Machine-learning estimates for materials that may not exist (not first-principles results):

Task: estimate the ML-r²SCAN result for tetragonal ordered Mg₃.₇₅Hg₀.₂₅Sn (111) (No. 123).
Answer: E_vac − E_F 3.8 eV

Task: estimate the ML-r2SCAN+rVV10 result for monoclinic YSeS (010) (No. 14).
Answer: E_vac − E_F 4.6 eV